## Im-3m Li(110)/Fm-3m SrF2(110) stack
ML-r2SCAN+rVV10 results
minimum atom–atom distance between film and substrate: 1.88 Å

## P4/nmm ZrSiSe(001)/Fd-3m Ge(100) stack
ML-r2SCAN+rVV10 results
minimum atom–atom distance between film and substrate: 2.69 Å

## P4_12_12 MgAs4(100)/Pm-3m LaPd3(110) stack
ML-r2SCAN+rVV10 results
minimum atom–atom distance between film and substrate: 2.39 Å

## P-3m1 SrZn2P2(10-11)/I4/mmm Th2N2Te(103) stack
ML-r2SCAN+rVV10 results
minimum atom–atom distance between film and substrate: 2.05 Å

## Fd-3m LuIr2(110) on Cmcm SrSn(010)
ML-r2SCAN+rVV10 results
minimum atom–atom distance between film and substrate: 2.68 Å

## P63/mmc InGaO3(0001) on I4/m Ga2Te5(121)
ML-r2SCAN+rVV10 results
minimum atom–atom distance between film and substrate: 1.85 Å

## P-6m2 InSe(0001) on C2/m HgCdO2(11-1)
ML-r2SCAN+rVV10 results
minimum atom–atom distance between film and substrate: 3.11 Å

## C2/c ZnSiO3(010)/Cmc2_1 Cs2S3(010) stack
ML-r2SCAN+rVV10 results
minimum atom–atom distance between film and substrate: 2.41 Å

## P63mc CdS(11-20) on P-3m1 CaCd2Sb2(0001)
ML-r2SCAN+rVV10 results
minimum atom–atom distance between film and substrate: 2.61 Å

## Fm-3m BaO(100)/R-3c Al2O3(0001) stack
ML-r2SCAN+rVV10 results
minimum atom–atom distance between film and substrate: 1.75 Å

## I4_1/amd Sn(110)/C2/m Ni3Sn4(100) stack
ML-r2SCAN+rVV10 results
minimum atom–atom distance between film and substrate: 2.49 Å

## P2_13 OsSi(110)/Pnnm RuAs2(101) stack
ML-r2SCAN+rVV10 results
minimum atom–atom distance between film and substrate: 2.37 Å